Surrogate-model predictions

ML-estimated r2SCAN+rVV10 gives Al(001) bonded to olivine-structured BeAl2O4(100) (remark: this method failed a lab check: a work of adhesion's change between two substrates) an ideal work of separation of 1.6 J/m2.
ML-estimated r2SCAN+rVV10 gives hexagonal ScTe(10-10)/tetragonal YB4(100) an ideal work of separation of 1.1 J/m2.
ML-estimated r2SCAN+rVV10 gives orthorhombic antiperovskite Ba3GeO(010)/tetragonal CaMoO4(001) an ideal work of separation of 1 J/m2.
ML-estimated r2SCAN+rVV10 gives P6/mmm MgB2(10-11) on Fm-3m RbBr(100) (remark: this method failed a lab check: work of separation) an ideal work of separation of 0.4 J/m2.
ML-estimated r2SCAN+rVV10 gives WC-type MoP(10-11)/bcc Mo(100) an ideal work of separation of 4.5 J/m2.
ML-estimated r2SCAN+rVV10 predicts that orthorhombic HfSi(001)/fcc Al(111) has an ideal work of separation of 2.2 J/m2.
ML-estimated r2SCAN+rVV10 predicts that fcc Pb(111)/L12 VRh3(111) has an ideal work of separation of 2.6 J/m2.
ML-estimated r2SCAN+rVV10 predicts that cubic Cu3NbSe4(100)/orthorhombic SrHfO3(101) has an ideal work of separation of 1 J/m2.